Estimated by a model fitted to DFT

A Te_Si substitution paired with a Cr interstitial in diamond cubic Si was studied in ML-estimated HSE06, where its binding energy at E_F = the valence band's top equals -0.56 eV.
Within ML-HSE06, Mg on the Zn sublattice adjacent to Sn at a site normally held by Zn in ZnTe (space group F-43m) is found to have a charge-conserving binding energy for Mg_Zn(0) + Sn_Zn(0) → Mg_Zn–Sn_Zn(0) of 0.13 eV.
S on the O sublattice directly beside Mn at a site normally held by Hf in HfZrO4 (space group Pc) (an ordered alloy) was studied in surrogate HSE06, where its energy lowering upon pairing, Mn_Hf(-1) + S_O(0) → Mn_Hf–S_O(-1) equals 1.05 eV.
Au on Si's site next to interstitial C in 4H-SiC was studied in surrogate HSE06, where its binding energy for E_F pinned at the valence band's top equals 1.91 eV.
Within surrogate HSE06, Se on N's site next to interstitial O in wurtzite AlN (space group P63mc) is found to have a pair binding energy at total charge +1 of 0.4 eV.
Within ML-estimated HSE06, Sr on the La site beside Ga at an O site in rhombohedral LaAlO3 is found to have a pair binding energy at total charge -3 of -0.23 eV.
Within ML-HSE06, a complex of a P_O substitution and Ti in place of one Be atom in wurtzite BeO (space group P63mc) is found to have a binding energy (positive if they attract) (P_O(0) + Ti_Be(+2) → P_O–Ti_Be(+2)) of 1.23 eV.
Al on Hf's site next to interstitial O in monoclinic HfO2 was studied in ML-predicted HSE06, where its binding energy (positive if they attract) (Al_Hf(-1) + O_i(+2) → Al_Hf–O_i(+1)) equals 1.69 eV.
Within ML-predicted HSE06, the nearest-neighbour pair of substitutional Cu on the Si site and substitutional Zr on the Si site in α-quartz SiO2 is found to have an equilibrium binding energy at mid-gap of 0.46 eV.
Substitutional Hf on the Ga sublattice beside Al on the Ga site in wurtzite GaN was studied in ML-predicted HSE06, where its binding energy associated with Al_Ga(0) + Hf_Ga(+1) → Al_Ga–Hf_Ga(+1) equals 0.02 eV.
Substitutional cadmium on the zirconium sublattice paired with an extra, interstitial hydrogen atom in monoclinic ZrO2 was studied in surrogate HSE06, where its Fermi-level-dependent binding energy at the conduction band's bottom equals -0.15 eV.
Sc substituting for Ga in the first coordination shell of Si at a site normally held by Ga in InGaZnO4 (space group P2/m) (an ordered alloy) was studied in ML-HSE06, where its association energy for Sc_Ga(0) + Si_Ga(+1) → Sc_Ga–Si_Ga(+1) equals 0.13 eV.
The Cr_C-C_i complex in C (space group Fd-3m) was studied in ML-predicted HSE06, where its fixed-charge binding energy for Cr_C(-1) + C_i(-1) → Cr_C–C_i(-2) equals 4.23 eV.
Within estimated HSE06, an extra, interstitial Cu atom beside substitutional Al on the In sublattice in c-In2O3 is found to have a stabilization energy of the pair in Al_In(0) + Cu_i(+1) → Al_In–Cu_i(+1) of 0.42 eV.
Within ML-HSE06, substitutional Be on the Ge sublattice next to Zn at a Ge site in zinc-blende SiGe (an ordered alloy) is found to have a fixed-charge binding energy for Be_Ge(-2) + Zn_Ge(-2) + 2 h⁺ → Be_Ge–Zn_Ge(-2) of -0.27 eV.
Within ML-predicted HSE06, a nearest-neighbor pair of a S_N substitution and As on the N site in β-Si3N4 is found to have a binding energy at E_F = the valence band's top of -0.6 eV.
A complex of copper at a boron site and silicon replacing a boron atom in BN (space group F-43m) was studied in ML-HSE06, where its energy released by the reaction Cu_B(-1) + Si_B(+1) → Cu_B–Si_B(0) equals 0.91 eV.
Within estimated HSE06, the Mg_Hf substitutional defect and a single Mg atom replacing Hf on neighbouring sites in hafnon (HfSiO4) is found to have a pair binding energy (Mg_Hf(-2) + Mg_Hf(-2) → Mg_Hf–Mg_Hf(-4)) of -1.26 eV.
Within ML-predicted HSE06, a single Ni interstitial with the W-on-Ga substitution as its nearest neighbour in zinc-blende GaAs is found to have a E_B (neutral) of 0.36 eV.
Within ML-HSE06, a C_La substitution beside C at a La site in hexagonal La2O3 is found to have an energy released by the reaction C_La(+1) + C_La(+2) → C_La–C_La(+3) of 1.28 eV.
Within ML-predicted HSE06, the first-neighbour pair formed by P occupying one Se site and a single Mg atom replacing W in bulk 2H-WSe2 is found to have a binding energy with pair and constituents neutral of 0.76 eV.
Within estimated HSE06, the nearest-neighbour pair of an extra Li atom between lattice sites and substitutional Ca on the Al site in alpha-Al2O3 (space group R-3c) is found to have a binding energy (positive if they attract) (Ca_Al(0) + Li_i(+1) → Ca_Al–Li_i(+1)) of 0.34 eV.
Within ML-HSE06, Sn on the Ce sublattice in the first coordination shell of one K atom in an interstitial position in ceria (CeO2) (space group Fm-3m) is found to have a binding energy of the complex formed via Sn_Ce(0) + K_i(+1) → Sn_Ce–K_i(+1) of 0.41 eV.
Within ML-estimated HSE06, C replacing a Sn atom next to Ga replacing a Sn atom in rutile SnO2 (space group P42/mnm) is found to have a binding energy (positive if they attract) (C_Sn(+1) + Ga_Sn(0) → C_Sn–Ga_Sn(+1)) of 0.97 eV.
Ga substituting for Zn next to the Ta_Zn substitutional defect in wurtzite ZnO was studied in ML-estimated HSE06, where its binding energy of the pair in charge state +3 equals -0.88 eV.
Fe on Ge's site next to S on O's site in α-quartz GeO2 (space group P3121) was studied in ML-estimated HSE06, where its binding energy (positive if they attract) (Fe_Ge(0) + S_O(+2) → Fe_Ge–S_O(+2)) equals 1.49 eV.
A missing titanium atom next to a Cl_i interstitial in anatase TiO2 was studied in ML-estimated HSE06, where its binding energy, neutral complex from neutral partners equals 2.24 eV.
The F_O-Mo_Ga pair in β-Ga2O3 was studied in estimated HSE06, where its binding energy at E_F = mid-gap equals -0.49 eV.
A single B atom replacing In immediately neighbouring Sr at a site normally held by In in zinc-blende InP was studied in ML-HSE06, where its fixed-charge binding energy for B_In(0) + Sr_In(-1) → B_In–Sr_In(-1) equals 0.34 eV.
The P_Mo-Zr_Mo pair in bulk 2H-MoS2 was studied in surrogate HSE06, where its binding energy associated with P_Mo(-1) + Zr_Mo(-2) → P_Mo–Zr_Mo(-3) equals -0.53 eV.
A S_O substitution beside C substituting for N in Si2N2O (space group Cmc21) was studied in ML-estimated HSE06, where its pair binding energy for a Fermi level at mid-gap equals 0.1 eV.